Surrogate-model predictions

## 2H-WS2 in P63/mmc, Ga on W's site next to interstitial Cl
ML-predicted HSE results
remark: shallow levels aren't counted
acceptor level (-/0) above Ev: 0.11 eV

## β-Si3N4 in P63/m, vacancy of Si next to interstitial Be
surrogate HSE results
remark: shallow levels aren't counted
double acceptor level (2-/-) above Ev: 2.53 eV

## WSe2 in P63/mmc, Sb migration by the interstitial mechanism, bulk 2H, charge +1
ML-predicted r²SCAN results
migration barrier: 1.21 eV

## 4H-SiC in P63mc, vanadium (V, which isn't a vacancy) on Si's site next to interstitial Be
ML-estimated HSE results
remark: shallow levels aren't counted
transition level (-/+) above Ev: 2.55 eV

## AlAs, niobium–potassium defect pair (Nb(Al)–K(i))
surrogate HSE results
E_bind for (Nb(Al)–K(i))²⁺ from Nb(Al)⁺ + K(i)⁺ (isolated defects minus complex): -0.14 eV

## alpha-Al2O3 in R-3c, Ca on Al's site next to interstitial Na
ML-predicted HSE results
remark: shallow levels aren't counted
transition level (2-/0) below Ec: 0.2 eV

## TiO2 in I41/amd, Mn migration by the interstitial mechanism, anatase, charge 0
estimated r²SCAN results
migration barrier: 0.77 eV

## diamond cubic Si in Fd-3m, interstitial Cu next to interstitial vanadium (V, which isn't a vacancy)
surrogate HSE results
remark: shallow levels aren't counted
donor level (0/+) above Ev: 0.69 eV